Estimates for ideal, clean interfaces

{"formula": "tetragonal W2B(101) on a tetragonal MgF2(110) substrate", "xc": "ML-predicted r²SCAN+rVV10", "remark": "this method failed a lab check: work of separation", "work of separation (WoS) [J/m2]": 0.89}
{"formula": "hexagonal Os(10-10) on a hexagonal Y5Ge3(10-10) substrate", "xc": "ML-predicted r²SCAN+rVV10", "work of separation (WoS) [J/m2]": 4.22}
{"formula": "N-terminated ε-Fe2N-structured Ta2N(11−21) with an Al3Sc(111) overlayer", "xc": "ML-predicted r²SCAN+rVV10", "remark": "this method has passed no lab check, and failed one on pairs that react", "interfacial cleavage energy [J/m2]": 2.39}
{"formula": "TaN(10-11) [P-6m2] on a hexagonal Cd(10-10) substrate", "xc": "ML-predicted r²SCAN+rVV10", "work of separation (WoS) [J/m2]": 2.71}
{"formula": "monoclinic NbSb2(20-1) on an orthorhombic GdAlO3(001) substrate", "xc": "ML-predicted r²SCAN+rVV10", "remark": "this method failed a lab check: work of separation", "work of separation (WoS) [J/m2]": 0.46}
{"formula": "tetragonal RbAlF4(001) on a rhombohedral RhF3(01-12) substrate", "xc": "ML-predicted r²SCAN+rVV10", "work of separation (WoS) [J/m2]": 0.25}
{"formula": "I-42d ZnSiAs2(110) on Pm-3m KZnF3(110)", "xc": "ML-predicted r²SCAN+rVV10", "work of separation (WoS) [J/m2]": 0.99}
{"formula": "tetragonal Ti2N(110) on a tetragonal InBi(001) substrate", "xc": "ML-predicted r²SCAN+rVV10", "work of separation (WoS) [J/m2]": 2.58}
{"formula": "cubic Co2FeAl(110) on a tetragonal PbTiO3(210) substrate", "xc": "ML-predicted r²SCAN+rVV10", "remark": "this method failed a lab check: work of separation", "work of separation (WoS) [J/m2]": 1.65}
{"formula": "Fm-3m Au(111) on R-3c GaF3(0001)", "xc": "ML-predicted r²SCAN+rVV10", "remark": "this method failed a lab check: work of separation", "work of separation (WoS) [J/m2]": 0.45}
{"formula": "orthorhombic V6Si5(011) on a tetragonal MnPd(110) substrate", "xc": "ML-predicted r²SCAN+rVV10", "work of separation (WoS) [J/m2]": 3.42}
{"formula": "trigonal PtSe2(0001) on a tetragonal SnO2(100) substrate", "xc": "ML-predicted r²SCAN+rVV10", "remark": "this method failed a lab check: work of separation", "work of separation (WoS) [J/m2]": 0.4}
{"formula": "cubic RuAl(100) on a hexagonal RhTe(10-10) substrate", "xc": "ML-predicted r²SCAN+rVV10", "work of separation (WoS) [J/m2]": 2.85}
{"formula": "C40-structured VSi2(0001) with a La(001) overlayer", "xc": "ML-predicted r²SCAN+rVV10", "remark": "this method has passed no lab check, and failed one on pairs that react", "interfacial cleavage energy [J/m2]": 2.59}
{"formula": "tetragonal K2PdCl4(001) on an orthorhombic Cs2P3(001) substrate", "xc": "ML-predicted r²SCAN+rVV10", "work of separation (WoS) [J/m2]": 0.66}
{"formula": "cubic ZrIr3(100) on a hexagonal MoSe2(0001) substrate", "xc": "ML-predicted r²SCAN+rVV10", "remark": "this method failed a lab check: work of separation", "work of separation (WoS) [J/m2]": 1.81}